Machine-learning estimates, not calculations

Calculations on migration of the Fe$_\text{Si}$–V$_\text{Si}$ pair in 4H-SiC (neutral charge state) with ML-HSE06 yield a migration barrier of 5.07 eV.

With surrogate r2SCAN, we obtain for migration of the barium interstitial in hexagonal BN (2+ charge state) a migration barrier of 0.49 eV.

With estimated r2SCAN, we obtain for migration of the Zn$_\text{Cu}$–V$_\text{Cu}$ pair in Cu a migration barrier of 0.84 eV.

With ML-estimated HSE06, we obtain for Re migration by the interstitial mechanism in ZnS (space group F-43m) (zinc-blende, charge -1) a migration barrier of 1.2 eV.

Calculations on migration of the iron interstitial in ZnO (3+ charge state) with ML-predicted r2SCAN yield a migration barrier of 0.86 eV.

With estimated r2SCAN, we obtain for Pt migration by the interstitial mechanism in LiTaO3 (space group R3c) (rhombohedral, charge +2) a migration barrier of 2.16 eV.

Calculations on migration of the molybdenum interstitial in diamond-cubic C (2+ charge state) with ML-estimated r2SCAN yield a migration barrier of 3.06 eV.

With ML-estimated r2SCAN, we obtain for migration of the Si$_\text{As}$–V$_\text{As}$ pair in ordered zinc-blende InGaAs$_2$ (neutral charge state) a migration barrier of 2.31 eV.